Estimates for ideal, clean interfaces

* In(101) in contact with rutile-type SnO2(101): ML-predicted r2SCAN+rVV10 (remark: this method failed a lab check: a work of adhesion's change between two substrates) separation work 1.35 J m-2
* MgBr2(0001) (P-3m1) grown on RbHoSe2(10-14) (R-3m): ML-predicted r2SCAN+rVV10 ideal work of separation (W_sep) 0.19 J m-2
* SmRh(111) (Pm-3m) grown on MnTiO3(0001) (R-3): ML-predicted r2SCAN+rVV10 (remark: this method failed a lab check: work of separation) ideal work of separation (W_sep) 2.72 J m-2
* Fm-3m Au(111) on I-42d AgGaTe2(110): ML-predicted r2SCAN+rVV10 (remark: this method failed a lab check: work of separation) ideal work of separation (W_sep) 1.01 J m-2
* I4/mcm Co2B(110) on Pnma SnSe(100): ML-predicted r2SCAN+rVV10 (remark: this method failed a lab check: work of separation) ideal work of separation (W_sep) 2.14 J m-2
* P63/mmc Ti2AlC(0001) on Pm-3m ZrRh3(111): ML-predicted r2SCAN+rVV10 ideal work of separation (W_sep) 4.92 J m-2
* Cu(110) (Fm-3m) grown on CoSn2(101) (I4/mcm): ML-predicted r2SCAN+rVV10 ideal work of separation (W_sep) 2.28 J m-2
* Pm-3m NbRh3(110) on Fd-3m LuRh2(110): ML-predicted r2SCAN+rVV10 ideal work of separation (W_sep) 5.08 J m-2
* V3B2(201) (P4/mbm) grown on AgBr(110) (Fm-3m): ML-predicted r2SCAN+rVV10 (remark: this method failed a lab check: work of separation) ideal work of separation (W_sep) 1.99 J m-2
* TbHg(100) (Pm-3m) grown on Al(110) (Fm-3m): ML-predicted r2SCAN+rVV10 ideal work of separation (W_sep) 2.53 J m-2
* R-3 Pd20Te7(11-20) on I-43d Sc4C3(100): ML-predicted r2SCAN+rVV10 (remark: this method failed a lab check: work of separation) ideal work of separation (W_sep) 2.64 J m-2
* Fd-3m LuIr2(100) on P4/mmm FePt(001): ML-predicted r2SCAN+rVV10 ideal work of separation (W_sep) 4.79 J m-2
* Hf5Te4(110) (I4/m) grown on TiAl3(001) (I4/mmm): ML-predicted r2SCAN+rVV10 ideal work of separation (W_sep) 1.95 J m-2
* Ca(001) in contact with wurtzite-type BeO(11−20): ML-predicted r2SCAN+rVV10 (remark: this method failed a lab check: a work of adhesion's change between two substrates) separation work 0.52 J m-2
* Os(0001) in contact with zircon-type YPO4(100): ML-predicted r2SCAN+rVV10 (remark: this method failed a lab check: a work of adhesion's change between two substrates) separation work 0.85 J m-2
* MnBi(10-10) (P63/mmc) grown on GeO2(110) (P42/mnm): ML-predicted r2SCAN+rVV10 (remark: this method failed a lab check: work of separation) ideal work of separation (W_sep) 0.88 J m-2
* Ru5Si3(110) (Pbam) grown on Sr2Ta2O7(010) (Cmcm): ML-predicted r2SCAN+rVV10 (remark: this method failed a lab check: work of separation) ideal work of separation (W_sep) 1.36 J m-2
* Ir(001) in contact with C-terminated ζ-Fe2N-type W2C(110): ML-predicted r2SCAN+rVV10 (remark: this method has passed no lab check, and failed one on pairs that react) separation work 4.47 J m-2
* P-3m1 Sc2C(10-10) on Pm-3m ScAl3(111): ML-predicted r2SCAN+rVV10 ideal work of separation (W_sep) 1.95 J m-2
* Hf5Al3N(10-11) (P63/mcm) grown on Ta2Si(101) (I4/mcm): ML-predicted r2SCAN+rVV10 ideal work of separation (W_sep) 4.15 J m-2
* VN(100) (Fm-3m) grown on NdOBr(001) (P4/nmm): ML-predicted r2SCAN+rVV10 (remark: this method failed a lab check: work of separation) ideal work of separation (W_sep) 0.4 J m-2
* Ti3Ge(110) (I-4) grown on Mn5Ge3(10-10) (P63/mcm): ML-predicted r2SCAN+rVV10 ideal work of separation (W_sep) 2.9 J m-2
* Mo2B(101) (I4/mcm) grown on GeO2(100) (P42/mnm): ML-predicted r2SCAN+rVV10 (remark: this method failed a lab check: work of separation) ideal work of separation (W_sep) 2.48 J m-2
* Ba2MgWO6(100) (Fm-3m) grown on Sr3Sn2O7(100) (Cmcm): ML-predicted r2SCAN+rVV10 ideal work of separation (W_sep) 2.68 J m-2